These calculated values have been blurred a little, so none is exact

monoclinic hafnium oxide (P2_1/c), (Ca(Hf)–W(Hf)) defect complex
functional: approximate hybrid DFT (HSE06)
remark: the host may rearrange around Ca_Hf–W_Hf(+3); the host may rearrange around Ca_Hf(0)
complex binding energy (Fermi level at the host's own trapped hole's level, isolated defects minus complex): 0.41 eV

Al2O3 (alumina) (C2/m), diffusion of interstitial tantalum, θ-phase, charge state +5
functional: approximate DFT (r2SCAN)
remark: r2SCAN's barrier changed by +0.77 eV from the smaller supercell to the larger, so it may not be converged in the cell's size; In r2SCAN a form with the displaced host atom further from the guest, or the host further rearranged, lies up to 0.3 eV below the lowest compact form; The r2SCAN search in 240 sites also met a path whose top is at only about 2.1 eV
migration energy along [0 1 0]: 1.78 eV

alpha-quartz silica (P3_221), (Hf(Si)–N(O)) defect complex
functional: approximate hybrid DFT (HSE06)
complex binding energy (Hf(Si) (q = 0) + N(O) (q = -1) → (Hf(Si)–N(O)) (q = -1), isolated defects minus complex): -0.27 eV

diamond cubic Si (Fd-3m), Ge on Si's site next to interstitial Fe
functional: approximate hybrid DFT (HSE06)
complex binding energy (Ge(Si) (q = 0) + Fe(i) (q = +1) → (Ge(Si)–Fe(i)) (q = +1), isolated defects minus complex): 0.05 eV

GaAs (gallium arsenide) (F-43m), diffusion of interstitial germanium, zinc-blende, charge state 0
functional: approximate hybrid DFT (HSE06)
energy barrier for three-dimensional migration: 0.22 eV

HfZrO4 (HZO) (Pc), (Mg(Hf)–Y(Zr)) defect complex, ordered alloy
functional: approximate hybrid DFT (HSE06)
remark: the host may rearrange around Mg_Hf–Y_Zr(0); the host may rearrange around Mg_Hf(+1); a lower state of Mg_Hf(+1) may be missing
complex binding energy (Mg(Hf) (q = +1) + Y(Zr) (q = -1) → (Mg(Hf)–Y(Zr)) (q = 0), isolated defects minus complex): 0.76 eV